Estimated by a model fitted to DFT

{"formula": "Ti(0001) deposited on K2SO4(001)", "xc": "surrogate r²SCAN+rVV10", "remark": "this method failed a lab check: work of separation", "W_sep [J/m^2]": 0.57}